Rough figures, taken from calculations and perturbed at random

## monoclinic ZrO2 (P21/c), extra F atom between lattice sites adjacent to N on the O sublattice
approximate HSE06 results
remark: N_O–F_i(+4) can rearrange into a lower defect; the host may rearrange around N_O–F_i(+4); N_O–F_i(+3) can rearrange into a lower defect; the host may rearrange around N_O–F_i(+3); N_O–F_i can rearrange into a lower defect
+4/+3 level below the conduction band minimum: 4.42 eV

## cubic In2O3, nearest-neighbor pair of a silicon atom occupying an indium site and a C_O substitution
approximate HSE06 results
remark: C_O–Si_In(+5) has rearranged away from the named sites; C_O–Si_In(+5) may not be converged; C_O–Si_In(+4) has rearranged away from the named sites
distance of the +5/+4 level below the conduction band: 0.65 eV

## HfO2 (Pca21), Si on Hf's site
approximate HSE06 results
transition level below conduction band (-1/-2): 1.19 eV

## α-Al2O3, C substituting for O paired with Ca replacing an Al atom
approximate HSE06 results
remark: the host may rearrange around C_O–Ca_Al(+2)
+2/+1 level below the conduction band minimum: 6.17 eV

## zinc-blende BAs, one H atom in an interstitial position adjacent to an empty B lattice site
approximate HSE06 results
depth of the 0/-1 level below the CBM: 1.3 eV

## rutile SnO2, Al substituting for Sn paired with an In atom occupying a Sn site
approximate HSE06 results
-1/-2 level below the conduction band minimum: 2.08 eV